compound & space group & case & functional & remark & result \\
\hline
cuspidine (Ca$_4$Si$_2$O$_7$F$_2$) & - & sulfur replacing fluorine & ML-r2SCAN with HSE06 band edges & further charges may be stable & transition level above valence band (0/-1) 2.24 eV \\
Mo1 N4 V3 & P$\bar{6}$m2 & - & ML-r²SCAN & - & plasma frequency 3.73 eV \\
Au1 Ba3 Pt2 Sr2 Tb4 & P$\bar{4}$m2 & - & ML-r²SCAN & - & plasma frequency 2.01 eV \\
amorphous La47Zr42Ge11 oxide & - & - & ML-r²SCAN & a learned potential made the glass & static dielectric constant 22.6 \\
Mg1 Mo1 O4 Sc1 & P2$_1$ & - & ML-r2SCAN+U & - & bulk modulus 167 GPa \\
melt-quenched amorphous SiAlON (37.3 at.% Si, 2.8 at.% Al, 22.2 at.% O and 37.7 at.% N) & - & - & ML-r2SCAN with HSE06's shift & a learned potential made the glass; this method failed a lab check & predicted Tauc gap 4.98 eV \\
SrCu$_2$O$_2$ (101)/potassium sulfate (100) heterojunction, coincidence cell 2 & - & - & ML-r2SCAN+rVV10 with HSE06 band edges & - & valence offset (film less substrate) 3.14 eV \\
β-In0.5Ga1.5O3/β-Ga2O3 on β-Ga2O3(001) & - & - & an ML model of a dielectric-dependent hybrid + SOC & this method failed a lab check & electron barrier from the first layer into the second 0.34 eV \\
Al2 Si1 Te1 & I$\bar{4}$2d & - & ML-r2SCANh & - & static permittivity 11.7 \\
In4 Ra1 Se7 & C2/c & - & ML-r2SCAN, with PBEsol+U's ε∞ & - & static permittivity 12.4 \\
Al1 Cu1 Ga2 Sr1 & I$\bar{4}$m2 & - & ML-HSE & - & predicted band gap 0.00 eV \\
amorphous Ge29Sn8Te25Se38 & - & - & ML-r2SCAN with HSE06's shift & a learned potential made the glass; this method failed a lab check & predicted Tauc gap 0.76 eV \\
FeTa/amorphous silica stack & - & - & ML-r²SCAN & a learned potential made the glass; this method failed a lab check & effective work function 4.03 eV \\
magnesium scandium sulfide (100)/barium metaniobate (010) heterojunction & - & - & ML-r2SCAN+rVV10 with HSE06 band edges & - & valence offset (film less substrate) 2.03 eV \\
copper (111)–monolayer α-In$_2$Se$_3$ (tetrahedral indium down) interface & - & - & ML-r2SCAN+rVV10 with HSE06 band edges & this method failed a lab check & electron barrier 0.28 eV \\
In2 Sb1 Zr1 (110) surface & P4mm & - & an ML model of the study of adsorption in HSE06+D4 (starting from r2SCAN's structures) & - & adsorption energy of S by HSE06+D4 -1.93 eV \\
indium (101)–monolayer tungsten diselenide interface & - & - & ML-r2SCAN+rVV10 & - & unrelaxed work of separation 0.39 J/m² \\
NdCuW2O8 & P-1 & (10-1) surface & ML-r2SCAN+rVV10 & - & surface energy 0.76 J/m2 \\
P2 Te1 & C2/m & - & ML-r2SCAN+rVV10 & - & predicted band gap 0.00 eV \\
Co1 Fe8 Mg3 Mn1 N3 Rh4 & P1 & - & ML-r²SCAN & - & bulk modulus 164 GPa \\
PrICl2 & P21/m & - & ML-r2SCAN+rVV10 & - & hole mass 1.45 m_e \\
Au(001) on Mo-ended Mo2B(001) (CuAl2 structure) & - & - & ML-r2SCAN+rVV10 & this method failed a lab check & work of separation 3.93 J/m² \\
CsAg2VSe2S2 & P2 & - & ML-r²SCAN & without LO-TO splitting & top optical phonon 425 cm-1 \\
Ta12AgRh14Au7 & Cmmm & - & ML-r²SCAN & - & bulk modulus 211 GPa \\